These calculated values have been blurred a little, so none is exact

Q: What does approximate HSE06 give for a complex of Mg on the Si sublattice and Sc at a site normally held by Si at nearest-neighbour separation in 4H-SiC?
A: The complex binding energy, Mg_Si(0) + Sc_Si(-1) → Mg_Si–Sc_Si(-1) is 0.52 eV.